compound	symmetry	method	bulk modulus [GPa]
Cu2CdGe5S12	C2/c	ML-r2SCAN+rVV10	39.5
La(HSO4)3	P6_3	ML-DFT-r2SCAN	33.7
Ta2W2O11	C2/c	ML-DFT-r2SCAN	89
Ba2Ni2As2N	C2/m	ML-DFT-r2SCAN	61
manganese molybdenum silicide Mn2MoSi	Fm-3m	ML-DFT-PBEsol	285
GeSeO5	I-4	ML-DFT-r2SCAN	51.2
Hg2BiSb2I	C2	ML-r2SCAN+rVV10	24.1
copper niobium germanide Cu2NbGe	P4/mmm	ML-DFT-PBEsol	173
Rb2TiGa4Si4O17	C2/m	ML-r2SCAN+rVV10	90
rubidium cobalt oxide Rb5Co2O4	P-1	ML-DFT-r2SCAN	27.3
intermetallic Ti4ZnGa5	P4/m	ML-DFT-r2SCAN	121
sodium molybdenum oxide NaMoO3	Im-3	ML-DFT-r2SCAN	170
intermetallic Mn5Ga3	P6_3/mcm	ML-DFT-r2SCAN	91
intermetallic MnAuBi4	P2_1/c	ML-DFT-r2SCAN	57
silver chromium fluoride AgCrF6	R-3	ML-r2SCAN+U	27.5
intermetallic Zr4Rh3Au	Imm2	ML-DFT-r2SCAN	160
titanium tantalum nitride TiTaN	Pnma	ML-DFT-r2SCAN	240
Cs2CoVO6	I4/mmm	ML-r2SCAN+U	35.2
NaSi3(HAsO4)2(AsO4)	C2/c	ML-r2SCAN+U	30.0
intermetallic Pt2Ni2Mn	P1	ML-DFT-r2SCAN	201
SeHf3As2	Pmc21	ML-DFT-r2SCAN	133
intermetallic La8PdGa2	C2/m	ML-DFT-r2SCAN	37.7
silver copper vanadium carbide AgCuV2C4	P-3m1	ML-DFT-r2SCAN	209
intermetallic Ca3Cu2Al7	R-3m	ML-DFT-r2SCAN	71
intermetallic Ti2In10Ni3Pd9	Pmmn	ML-DFT-r2SCAN	131
NaMgIBr2	R3m	ML-DFT-r2SCAN	18.7
titanium niobium nickel germanide Ti2Nb2NiGe	I422	ML-DFT-r2SCAN	169
Nb3Tl3Ag4Au2I9Br21	I4/mmm	ML-r2SCAN+rVV10	16.7
sodium gadolinium lanthanum chloride Na2Gd3LaCl8	P4_1	ML-DFT-r2SCAN	29.7
In4Lu3O9(AsO4)	R-3	ML-r2SCAN+rVV10	161
scandium germanide Sc6Ge	Pbcm	ML-DFT-r2SCAN	65
AlSi2C4P	I-42m	ML-DFT-r2SCAN	221